Machine-learning estimates, not calculations

Calculations on Fd-3m HfMo2(110) on Pm-3m FeCo(110) with surrogate r2SCAN+rVV10 yield a work of separation of 4.4 J/m².

With surrogate r2SCAN+rVV10, we obtain for Fm-3m Au(110) on P6/mmm ThNi2(10-11) a work of separation of 3 J/m².

With surrogate r2SCAN+rVV10, we obtain for a cubic CaF₂(111)/monoclinic LuNbO₄(22-1) stack a work of separation of 1.1 J/m².

Calculations on Fm-3m TiN(100) on P-62m TaN(11-20) with surrogate r2SCAN+rVV10 yield a work of separation of 3 J/m².

With surrogate r2SCAN+rVV10, we obtain for an orthorhombic CoGe₂(111)/hexagonal YB₂(11-20) stack a work of separation of 2.7 J/m².

With surrogate r2SCAN+rVV10, we obtain for a cubic K₂SnCl₆(110)/cubic NaH(100) stack a work of separation of 0.2 J/m².

With surrogate r2SCAN+rVV10, we obtain for P63/mmc Tc(10-10) on R-3c LaAlO3(01-12) (remark: this method failed a lab check: work of separation) a work of separation of 1.6 J/m².

Calculations on the TiN(001)/wolframite-type MgWO₄(010) interface with surrogate r2SCAN+rVV10 (remark: this method failed a lab check: a work of adhesion's change between two substrates) yield a work of separation of 0.8 J/m².